# Estimates from a network trained on simulations (not simulated directly)

At the ML-r²SCAN+rVV10 level, ReSe2Br12 [Fdd2, orthorhombic] shows a distance to the next conduction band of its spin of 0.0 eV.